Estimates from a network trained on simulations (not simulated directly).

Formula  Symmetry  System  Method  Remark  Result
Gd$_2$Ti$_3$Al$_8$TcRh  P3m1  -  ML-r2SCAN meta-GGA  -  bulk modulus 115 GPa
LaMg$_2$(111) contact on YOF(0001)  -  -  ML-r2SCAN+rVV10 with HSE06 band edges  this method failed a lab check  Schottky barrier to the conduction band 1.4 eV
KNaNdTaO$_5$  P4/nmm  (103) facet  ML-r2SCAN meta-GGA  -  surface energy per unit area 0.8 J/m2
non-crystalline Nb$_{0.85}$B$_{0.15}$O$_{2.35}$  -  -  ML-r2SCAN meta-GGA  a learned potential made the glass  static dielectric constant 21
Hf8Ge3Si5O32  P-4  -  ML-r2SCAN meta-GGA  -  bulk modulus 238 GPa
Nb$_{10}$Sn$_7$  P$\bar{3}$1m  (11$\bar{2}$0) facet  ML-r2SCAN meta-GGA  -  surface energy per unit area 1.6 J/m2
TiSi-terminated Ti$_5$Si$_3$(10$\bar{1}$1) with a RuAl(110) overlayer  -  -  ML-r2SCAN+rVV10  this method failed a lab check  work of separation 3.9 J/m2
Sr7BaPt2O12  R32  -  ML-r2SCAN meta-GGA  -  ε(0) 15
RaSrCuS$_3$  Cmcm  -  ML-HSE06 hybrid DFT  -  estimated band gap 0.0 eV
Ti$_3$Ba on top of Al$_2$O$_3$  -  -  ML-r2SCAN meta-GGA  a learned potential made the glass; this method failed a lab check  EWF 3.2 eV
LiAl$_2$Co$_4$AgTe$_8$  I$\bar{4}$2m  (102) facet  ML-r2SCAN+rVV10  -  IP 5.2 eV
Ba3Y2S  Cmmm  -  ML-DFT (PBEsol)  -  bulk modulus 20 GPa